Estimates for ideal, clean interfaces

Q: What does surrogate r2SCAN+rVV10 give for Fm-3m TiC(100) on Pnma NdRhO3(011) (remark: this method failed a lab check: work of separation)?
A: The work of separation W_sep is 2.47 J/m^2.

Task: estimate the surrogate r2SCAN+rVV10 result for cubic Xe(100)/zircon-type TbVO4(110).
Answer: work of separation W_sep 0.17 J/m^2